# Learned estimates of DFT results for materials that may not exist (not simulated directly)

crystal	space group	system	functional	remark	(+1/0) level relative to the valence band maximum [eV]
Mo$_{2}$HfO$_{8}$	C2/c, no. 15	H interstitial defect (H$_{i}$)	ML-r2SCAN with HSE06 band edges	further charges may be stable	3.32